NiAl(110) [Pm3̄m]/BaSnO₃(110) [Pm3̄m] by ML-r²SCAN+rVV10 with HSE06 band edges (remark: this method failed a lab check) => electron Schottky barrier -0.54 eV
P-6m2 WN(10-10) on Pnma NaMgF3(101) by ML-r²SCAN+rVV10 with HSE06 band edges (remark: this method failed a lab check) => electron Schottky barrier 3.79 eV
IrO₂(101) [P4₂/mnm]/Ta₂O₅(100) [C2/c] by ML-r²SCAN+rVV10 with HSE06 band edges (remark: this method failed a lab check) => electron Schottky barrier 2.01 eV
Y₂C₃(100) [I4̄3d]/IrP₃(100) [Im3̄] by ML-r²SCAN+rVV10 with HSE06 band edges (remark: this method failed a lab check) => electron Schottky barrier 1.00 eV
NiSi₂(110) [Fm3̄m]/Sb₂Se₃(100) [Pnma] by ML-r²SCAN+rVV10 with HSE06 band edges (remark: this method failed a lab check) => electron Schottky barrier 0.33 eV
MgB₂(101̄1) [P6/mmm]/GeTe(110) [Fm3̄m] by ML-r²SCAN+rVV10 with HSE06 band edges (remark: this method failed a lab check) => electron Schottky barrier 0.27 eV
MnPd(101) [P4/mmm]/Ba₃As₁₄(010) [P2₁/c] by ML-r²SCAN+rVV10 with HSE06 band edges (remark: this method failed a lab check) => electron Schottky barrier 0.82 eV
Cd(101̄0) [P6₃/mmc]/AlSb(110) [F4̄3m] by ML-r²SCAN+rVV10 with HSE06 band edges (remark: this method failed a lab check) => electron Schottky barrier 1.06 eV
Pm-3m VTc(100) on Fm-3m MgO(100) by ML-r²SCAN+rVV10 with HSE06 band edges (remark: this method failed a lab check) => electron Schottky barrier 2.23 eV
LaRh₂(111) [Fd3̄m]/Sb₂S₃(100) [Pnma] by ML-r²SCAN+rVV10 with HSE06 band edges (remark: this method failed a lab check) => electron Schottky barrier 0.60 eV
Ti₈C₅(011̄2) [R3̄m]/Ba₂SnO₄(001) [I4/mmm] by ML-r²SCAN+rVV10 with HSE06 band edges (remark: this method failed a lab check) => electron Schottky barrier 0.22 eV
Cmcm HfGe2(001) on F-43m AlP(110) by ML-r²SCAN+rVV10 with HSE06 band edges (remark: this method failed a lab check) => electron Schottky barrier 0.63 eV
PdCoO₂(0001) [R3̄m]/Ba₂ZnAs₂(010) [Ibam] by ML-r²SCAN+rVV10 with HSE06 band edges (remark: this method failed a lab check) => electron Schottky barrier 0.35 eV
CuAl₂(110) [I4/mcm]/SnO₂(110) [P4₂/mnm] by ML-r²SCAN+rVV10 with HSE06 band edges (remark: this method failed a lab check) => electron Schottky barrier -0.43 eV
Im-3m W(110) on P63/mmc MoSe2(0001) by ML-r²SCAN+rVV10 with HSE06 band edges (remark: this method failed a lab check) => electron Schottky barrier 0.63 eV
Cu(111) [Fm3̄m]/KBr(100) [Fm3̄m] by ML-r²SCAN+rVV10 with HSE06 band edges (remark: this method failed a lab check) => electron Schottky barrier 2.19 eV
MnAs(101̄1) [P6₃/mmc]/Ba₂ZrS₄(001) [I4/mmm] by ML-r²SCAN+rVV10 with HSE06 band edges (remark: this method failed a lab check) => electron Schottky barrier -0.64 eV
ScSb(100) [Fm3̄m]/Sr₂Nb₂O₇(010) [Cmc2₁] by ML-r²SCAN+rVV10 with HSE06 band edges (remark: this method failed a lab check) => electron Schottky barrier 0.02 eV
Pd₄S(100) [P4̄2₁c]/MoSe₂(0001) [P6₃/mmc] by ML-r²SCAN+rVV10 with HSE06 band edges (remark: this method failed a lab check) => electron Schottky barrier 0.66 eV
Cu(110) [Fm3̄m]/KPrTe₂(101̄4) [R3̄m] by ML-r²SCAN+rVV10 with HSE06 band edges (remark: this method failed a lab check; 4f levels left out) => electron Schottky barrier 0.36 eV
Cr(111) [Im3̄m]/LaCuOS(001) [P4/nmm] by ML-r²SCAN+rVV10 with HSE06 band edges (remark: this method failed a lab check) => electron Schottky barrier 1.43 eV
NbSi₂(0001) [P6₂22]/Bi₂O₂Te(103) [I4/mmm] by ML-r²SCAN+rVV10 with HSE06 band edges (remark: this method failed a lab check) => electron Schottky barrier -0.45 eV
Ru(0001) [P6₃/mmc]/BaGeF₆(112̄0) [R3̄m], fit 3 by ML-r²SCAN+rVV10 with HSE06 band edges (remark: this method failed a lab check) => electron Schottky barrier 2.14 eV
Ni₃P(101) [I4̄]/InF₃(011̄2) [R3̄c] by ML-r²SCAN+rVV10 with HSE06 band edges (remark: this method failed a lab check) => electron Schottky barrier 1.19 eV
MgB₂(101̄1) [P6/mmm]/Na₂PtO₂(001) [Immm] by ML-r²SCAN+rVV10 with HSE06 band edges (remark: this method failed a lab check) => electron Schottky barrier 1.09 eV
Ba₃SnO(100) [Pm3̄m]/Cu₂ZnSnSe₄(100) [I4̄] by ML-r²SCAN+rVV10 with HSE06 band edges (remark: this method failed a lab check) => electron Schottky barrier 0.06 eV
Pd₂B(010) [Pnnm]/CaP(101̄0) [P6̄2m] by ML-r²SCAN+rVV10 with HSE06 band edges (remark: this method failed a lab check) => electron Schottky barrier 0.55 eV
CuAl₂(101) [I4/mcm]/ZrO₂(111) [Fm3̄m] by ML-r²SCAN+rVV10 with HSE06 band edges (remark: this method failed a lab check) => electron Schottky barrier 0.77 eV
Co₂MnSi(110) [Fm3̄m]/Na₂HgO₂(110) [I4/mmm] by ML-r²SCAN+rVV10 with HSE06 band edges (remark: this method failed a lab check) => electron Schottky barrier 0.32 eV
NiB(010) [Cmcm]/LiNbO₂(0001) [P6₃/mmc] by ML-r²SCAN+rVV10 with HSE06 band edges (remark: this method failed a lab check) => electron Schottky barrier 2.25 eV
FeB(110) [Pnma]/Na₃OCl(100) [Pm3̄m] by ML-r²SCAN+rVV10 with HSE06 band edges (remark: this method failed a lab check) => electron Schottky barrier 0.63 eV
TiSe₂(0001) [P3̄m1]/WSe₂(0001) [P6₃/mmc] by ML-r²SCAN+rVV10 with HSE06 band edges (remark: this method failed a lab check) => electron Schottky barrier 1.39 eV